Q: What does ML-r²SCAN give for MgPb3Se4 (I-42m) (remark: without LO-TO splitting)?
A: The highest Γ-point phonon frequency is 244 cm^-1.

Q: What does ML-r²SCAN+U+rVV10 give for Sr3CaMgMn3I12Br4 (P1) (remark: without LO-TO splitting)?
A: The highest Γ-point phonon frequency is 235 cm^-1.

Q: What does ML-r²SCAN+U give for Ba3Ce2Lu2O10 (I4/mmm) (remark: without LO-TO splitting)?
A: The highest Γ-point phonon frequency is 693 cm^-1.

Task: estimate the ML-r²SCAN+U result for Co3Al2Si3O12 (Ia-3d) (remark: without LO-TO splitting).
Answer: highest Γ-point phonon frequency 1044 cm^-1

Q: What does ML-r²SCAN give for MgRh2O4 (Fd-3m) (remark: without LO-TO splitting)?
A: The highest Γ-point phonon frequency is 626 cm^-1.

Q: What does ML-r²SCAN give for Ga2S3 (Pbcn) (remark: without LO-TO splitting)?
A: The highest Γ-point phonon frequency is 423 cm^-1.

Task: estimate the ML-r²SCAN+rVV10 result for AgScSnSe4 (Imma) (remark: without LO-TO splitting).
Answer: highest Γ-point phonon frequency 272 cm^-1

Task: estimate the ML-r²SCAN result for LuZn12 (I4/mmm) (remark: without LO-TO splitting).
Answer: highest Γ-point phonon frequency 258 cm^-1

Task: estimate the ML-r²SCAN result for ZnP3O9 (Pm) (remark: without LO-TO splitting).
Answer: highest Γ-point phonon frequency 1256 cm^-1

Q: What does ML-HSE give for Mg3Fe3(PO4)4 (R-3m) (remark: without LO-TO splitting)?
A: The highest Γ-point phonon frequency is 1183 cm^-1.

Q: What does ML-r²SCAN give for Tl2Ag2GeTe4 (P2/c) (remark: without LO-TO splitting)?
A: The highest Γ-point phonon frequency is 209 cm^-1.

Q: What does ML-r²SCAN give for CaNb2O4 (Pbcm) (remark: without LO-TO splitting)?
A: The highest Γ-point phonon frequency is 707 cm^-1.

Q: What does ML-HSE give for ordered Cs0.5K0.5NO3 (C2/c) (remark: without LO-TO splitting)?
A: The highest Γ-point phonon frequency is 1445 cm^-1.

Task: estimate the ML-r²SCAN result for PmSbO4 (Cmmm) (remark: without LO-TO splitting).
Answer: highest Γ-point phonon frequency 745 cm^-1

Task: estimate the ML-r²SCAN result for Cr2MnRu (F-43m) (remark: without LO-TO splitting).
Answer: highest Γ-point phonon frequency 267 cm^-1

Q: What does ML-r²SCAN+U give for Ni3CoMnGeO8 (R3m) (remark: without LO-TO splitting)?
A: The highest Γ-point phonon frequency is 715 cm^-1.

Task: estimate the ML-r²SCAN result for NaInS2 (R-3m) (remark: without LO-TO splitting).
Answer: highest Γ-point phonon frequency 289 cm^-1

Q: What does ML-r²SCANh give for La3ScSe6 (Cmc2_1) (remark: without LO-TO splitting)?
A: The highest Γ-point phonon frequency is 272 cm^-1.

Task: estimate the ML-r²SCANh result for SbMnN3 (I4/m) (remark: without LO-TO splitting).
Answer: highest Γ-point phonon frequency 1116 cm^-1

Task: estimate the ML-r²SCAN+U result for NiGaVO4 (P4_122) (remark: without LO-TO splitting).
Answer: highest Γ-point phonon frequency 710 cm^-1

Task: estimate the ML-r²SCAN+rVV10 result for AgGaSnO4 (P-42m) (remark: without LO-TO splitting).
Answer: highest Γ-point phonon frequency 716 cm^-1

Q: What does ML-r²SCAN+rVV10 give for BaAs2F8 (C2/m) (remark: without LO-TO splitting)?
A: The highest Γ-point phonon frequency is 602 cm^-1.

Task: estimate the ML-r²SCAN result for MgSnTa2O8 (P-3) (remark: without LO-TO splitting).
Answer: highest Γ-point phonon frequency 892 cm^-1

Task: estimate the ML-r²SCAN+rVV10 result for K2PtBr4 (P4/mmm) (remark: without LO-TO splitting).
Answer: highest Γ-point phonon frequency 230 cm^-1